Machine-learning estimates, not calculations

[surrogate HSE06] wurtzite ZnO, nearest-neighbor pair of a Si atom occupying an O site and substitutional In on the Zn sublattice: defect-pair binding energy for In_Zn(+1) + Si_O(+4) → In_Zn–Si_O(+5) = -1.36 eV